* Sn$_2$Hf$_2$Sr$_3$BaO$_{12}$ (P2/c): ML-r2SCAN+U longitudinal sound velocity v$_L$ 6.4 km s⁻¹
* HgFe(SCO)4 (I-4): ML-r2SCAN longitudinal sound velocity v$_L$ 2.2 km s⁻¹
* V$_2$Ba$_2$B$_2$S$_5$O$_5$ (P$\bar{6}$c2): ML-r2SCAN longitudinal sound velocity v$_L$ 4.7 km s⁻¹
* PdAsS (P4$_2$/mnm): ML-r2SCAN longitudinal sound velocity v$_L$ 4.8 km s⁻¹